Take the ML-estimated index n of RbHgBr$_3$H$_4$O$_2$ to be 1.7.
Ba3ScAl3O9 has an ML-estimated refractive index of 1.82.
The ML-estimated refractive index of CdO$_{0.66}$Te$_{0.34}$ takes the value 2.70.